Surrogate-model predictions

* ScPt(110) [Pm-3m]/HoNiSb(110) [F-43m] stack: ML-r2SCAN+rVV10 (remark: this method failed a lab check: work of separation) work of separation 2.44 J/m²
* IrO2(100) [P4_2/mnm]/CuSe2(010) [Pnnm] stack: ML-r2SCAN+rVV10 work of separation 1.1 J/m²
* ThGe(100) [Fm-3m]/RbSmO2(0001) [R-3m] stack: ML-r2SCAN+rVV10 (remark: this method failed a lab check: work of separation) work of separation 0.3 J/m²
* Rh(111) [Fm-3m]/Te2O5(001) [P2_1] stack: ML-r2SCAN+rVV10 (remark: this method failed a lab check: work of separation) work of separation 1.38 J/m²
* MoTe2(001) [P2_1/m]/V3Si(100) [Pm-3n] stack: ML-r2SCAN+rVV10 work of separation 1.58 J/m²
* Fm-3m VN(100) on Im-3m Cs(111): ML-r2SCAN+rVV10 work of separation 0.45 J/m²
* LaRh2(110) [Fd-3m]/LaAlO3(11-20) [R-3c] stack: ML-r2SCAN+rVV10 (remark: this method failed a lab check: work of separation) work of separation 1.77 J/m²
* ZrRu(111) [Pm-3m]/ScSb(100) [Fm-3m] stack: ML-r2SCAN+rVV10 work of separation 2.68 J/m²
* TaC(100) [Fm-3m]/LaCuOSe(101) [P4/nmm] stack: ML-r2SCAN+rVV10 (remark: this method failed a lab check: work of separation) work of separation 1 J/m²
* ScNiBi(110) [F-43m]/RuSb2(010) [Pnnm] stack: ML-r2SCAN+rVV10 work of separation 1.81 J/m²
* Cmcm LaRh(010) on Pm-3m ZrRu(110): ML-r2SCAN+rVV10 work of separation 2.37 J/m²
* P63/mmc LiO(10-12) on P42/nmc HgI2(001): ML-r2SCAN+rVV10 work of separation 0.39 J/m²